LiCrMgTe3 in P21/m
functional: ML-r2SCAN+rVV10
separation of the two highest valence bands in the VBM spin channel: 0.065 eV